Machine-learning estimates, not calculations

Calculations on P6422 TaSi2(10-10) on I4/mcm W5Si3(100) with ML-r²SCAN+rVV10 yield a W_sep of 3.43 J m⁻². Calculations on hexagonal NbN (101̄2)/YCuO₂ (112̄0) with ML-r²SCAN+rVV10 (remark: this method failed a lab check: work of separation) yield a W_sep of 2.28 J m⁻². Calculations on CaTiO₃ (010)/BiOF (001) with ML-r²SCAN+rVV10 yield a W_sep of 1.47 J m⁻². Calculations on Nb₂AlC (0001)/TiIr₃ (110) with ML-r²SCAN+rVV10 yield a W_sep of 6.25 J m⁻². With ML-r²SCAN+rVV10, we obtain for LaOS (110)/CaSO₄ (100) a W_sep of 0.8 J m⁻². Calculations on YNi₂ (111)/AlPO₄ (0001) with ML-r²SCAN+rVV10 (remark: this method failed a lab check: work of separation) yield a W_sep of 2.97 J m⁻². With ML-r²SCAN+rVV10, we obtain for HoTl (100)/BaSe (100) (remark: this method failed a lab check: work of separation) a W_sep of 0.95 J m⁻². Calculations on Lu (101̄1)/Nb₂GaC (101̄0) with ML-r²SCAN+rVV10 yield a W_sep of 2.74 J m⁻². Calculations on Co₂MnSi (111)/ZrSiS (001) with ML-r²SCAN+rVV10 yield a W_sep of 1.91 J m⁻². Calculations on Bi (011̄2)/trigonal GeO₂ (101̄1) with ML-r²SCAN+rVV10 (remark: this method failed a lab check: work of separation) yield a W_sep of 0.89 J m⁻². With ML-r²SCAN+rVV10, we obtain for NaF (001) with a Co (0001) overlayer (remark: this method failed a lab check: a work of adhesion's change between two substrates) a W_sep of 0.38 J m⁻². With ML-r²SCAN+rVV10, we obtain for Sm (0001)/ZnSiO₃ (100) (remark: this method failed a lab check: work of separation) a W_sep of 2.64 J m⁻². With ML-r²SCAN+rVV10, we obtain for P-3m1 BaMg2P2(0001) on Pnma GeS(001) a W_sep of 0.44 J m⁻². With ML-r²SCAN+rVV10, we obtain for LuS (100)/Ta₄AlC₃ (0001) a W_sep of 2.31 J m⁻². Calculations on HoRh (110)/Zr (0001) with ML-r²SCAN+rVV10 yield a W_sep of 3.23 J m⁻². With ML-r²SCAN+rVV10, we obtain for NiAl (110)/InP (111)B (remark: this method failed a lab check: work of separation) a W_sep of 1.85 J m⁻².